Estimated by a model fitted to DFT

Within surrogate DFT-r2SCAN, migration of the La_Si–V_Si pair in 3C-SiC in #216 (charge state -2) is found to have a migration barrier of 4.45 eV.
Ti on Ga's site next to interstitial Li in CuAu-I ordered InGaAs2 in P-4m2 (an ordered alloy) was studied in estimated DFT-HSE06, where its binding energy Eb (neutral pair from neutral constituents, isolated defects minus complex) equals -0.3 eV.
Beryllium in an interstitial position neighboring an oxygen self-interstitial in bixbyite In2O3 was studied in ML-predicted DFT-HSE06, where its binding energy Eb (neutral pair from neutral constituents, isolated defects minus complex) equals 2.72 eV.
A hafnium-on-gallium substitution neighboring chromium in an interstitial position in monoclinic Ga2O3 was studied in ML-predicted DFT-HSE06 (remark: shallow levels aren't counted), where its (+3/+2) level relative to the valence band maximum equals 2.36 eV.
Within ML-DFT-HSE06, a beryllium-on-gallium substitution neighboring a gallium self-interstitial in GaN is found to have a binding energy Eb (neutral pair from neutral constituents, isolated defects minus complex) of 5.09 eV.
Within estimated DFT-HSE06, As on N's site next to Ge on Si's site in β-Si3N4 in P63/m (remark: shallow levels aren't counted) is found to have a (+1/0) level's depth below the conduction band minimum of 4.65 eV.
Within ML-estimated DFT-HSE06, migration of the H_Si–V_Si pair in Si (charge state -1) is found to have a migration barrier of 1.96 eV.
Within estimated DFT-HSE06, a boron-on-aluminum substitution neighboring a nitrogen-on-oxygen substitution in theta-Al2O3 is found to have a binding energy Eb (B_Al^{×} + N_O′ -> (B_Al-N_O)′, isolated defects minus complex) of 0.27 eV.
A titanium-on-indium substitution neighboring a zirconium-on-indium substitution in InP was studied in surrogate DFT-HSE06, where its binding energy Eb (neutral pair from neutral constituents, isolated defects minus complex) equals 0.01 eV.
Within ML-estimated DFT-HSE06, a zirconium-site vacancy neighboring copper in an interstitial position in monoclinic ZrO2 in #14 is found to have a binding energy Eb (V_Zr′′′ + Cu_i^{••} -> (V_Zr-Cu_i)′, isolated defects minus complex) of 3.99 eV.
A barium-on-tin substitution neighboring carbon in an interstitial position in rutile SnO2 in #136 was studied in ML-DFT-HSE06, where its binding energy Eb (Ba_Sn′′ + C_i^{••••} -> (Ba_Sn-C_i)^{••}, isolated defects minus complex) equals 4.08 eV.
A rhenium-on-gallium substitution neighboring a gallium-site vacancy in GaSb was studied in estimated DFT-HSE06, where its binding energy Eb (Re_Ga^{×} + V_Ga′′ -> (Re_Ga-V_Ga)′′, isolated defects minus complex) equals 0.57 eV.
Within ML-estimated DFT-HSE06, Al on Zr's site next to Sb on Zr's site in HfZrO4 in Pc (an ordered alloy) (remark: shallow levels aren't counted) is found to have a (-2/-3) level relative to the valence band maximum of 5.44 eV.
Within surrogate DFT-HSE06, a zirconium-on-hafnium substitution neighboring manganese in an interstitial position in HfO2 in #29 is found to have a binding energy Eb (Zr_Hf^{×} + Mn_i^{••••} -> (Zr_Hf-Mn_i)^{••••}, isolated defects minus complex) of 0.05 eV.
An yttrium-on-aluminum substitution neighboring vanadium in an interstitial position in AlN was studied in ML-predicted DFT-HSE06, where its binding energy Eb (Y_Al^{×} + vanadium_i^{••} -> (Y_Al-vanadium_i)^{••}, isolated defects minus complex) equals 0.35 eV.
An iron-on-boron substitution neighboring a scandium-on-boron substitution in hexagonal BN was studied in surrogate DFT-HSE06, where its binding energy Eb (Fe_B^{×} + Sc_B^{×} -> (Fe_B-Sc_B)^{×}, isolated defects minus complex) equals 0.4 eV.
N on C's site next to O on C's site in C in Fd-3m was studied in ML-estimated DFT-HSE06 (remark: shallow levels aren't counted), where its (0/-1) level's depth below the conduction band minimum equals 1.88 eV.
Interstitial manganese diffusion in α-quartz GeO2 in #152 (charge state +1) was studied in ML-DFT-r2SCAN, where its migration barrier equals 0.47 eV.
A lithium-on-scandium substitution neighboring cobalt in an interstitial position in bixbyite Sc2O3 was studied in surrogate DFT-HSE06, where its binding energy Eb (Li_Sc′′ + Co_i^{•} -> (Li_Sc-Co_i)′, isolated defects minus complex) equals 1.17 eV.
Within ML-estimated DFT-HSE06, interstitial antimony diffusion in bulk 2H-WSe2 in #194 (charge state -1) is found to have a migration barrier of 1.15 eV.
Within surrogate DFT-HSE06, a carbon-on-oxygen substitution neighboring cobalt in an interstitial position in rutile TiO2 (remark: shallow levels aren't counted) is found to have a (+3/+1) level relative to the valence band maximum of 2.51 eV.
Within surrogate DFT-HSE06, a phosphorus-on-silicon substitution neighboring hydrogen in an interstitial position in α-quartz SiO2 in #154 is found to have a binding energy Eb (P_Si^{•} + H_i^{•} -> (P_Si-H_i)^{••}, isolated defects minus complex) of -1.18 eV.
Within ML-DFT-HSE06, a silver-on-cadmium substitution neighboring a cadmium-site vacancy in CdTe is found to have a binding energy Eb (neutral pair from neutral constituents, isolated defects minus complex) of 0.37 eV.
Ba on Mo's site next to Si on S's site in 2H-MoS2 in P63/mmc was studied in ML-predicted DFT-HSE06, where its binding energy Eb (Ba_Mo^{×} + Si_S^{×} -> (Ba_Mo-Si_S)^{×}, isolated defects minus complex) equals 1.5 eV.
A carbon-on-fluorine substitution neighboring a fluorine-site vacancy in fluorite CaF2 was studied in ML-estimated DFT-HSE06 (remark: shallow levels aren't counted), where its (+6/+4) level relative to the valence band maximum equals 2.85 eV.
Se on O's site next to Sr on Zn's site in wurtzite ZnO in P63mc was studied in ML-estimated DFT-HSE06, where its binding energy Eb (n-type limit, EF = Ec, isolated defects minus complex) equals -0.22 eV.
A zinc-site vacancy neighboring beryllium in an interstitial position in ZnGaInO4 in #10 (an ordered alloy) was studied in ML-predicted DFT-HSE06 (remark: shallow levels aren't counted), where its (+2/+1) level relative to the valence band maximum equals 0.22 eV.
Within ML-DFT-HSE06, an indium-on-yttrium substitution neighboring a scandium-on-yttrium substitution in cubic Y2O3 is found to have a binding energy Eb (In_Y′ + Sc_Y^{×} -> (In_Y-Sc_Y)′, isolated defects minus complex) of 0.12 eV.
A boron-on-aluminum substitution neighboring a boron-on-lanthanum substitution in rhombohedral AlLaO3 in #167 was studied in estimated DFT-HSE06 (remark: shallow levels aren't counted), where its (+2/+1) level's depth below the conduction band minimum equals 4.69 eV.
Within surrogate DFT-HSE06, B on Hf's site next to Zr on Hf's site in HfSiO4 in I41/amd (remark: shallow levels aren't counted) is found to have a (0/-1) level relative to the valence band maximum of 1.04 eV.
A strontium-on-lanthanum substitution neighboring iron in an interstitial position in hexagonal La2O3 was studied in ML-DFT-HSE06 (remark: shallow levels aren't counted), where its (+3/+2) level relative to the valence band maximum equals 1.01 eV.
Within surrogate DFT-HSE06, interstitial phosphorus diffusion in ZnTe (charge state +3) is found to have a migration barrier of 1.19 eV.